Machine-learning estimates, not calculations

## Th(111) with a PtAl(111) overlayer
surrogate r2SCAN+rVV10 results
work of separation: 3.93 J/m²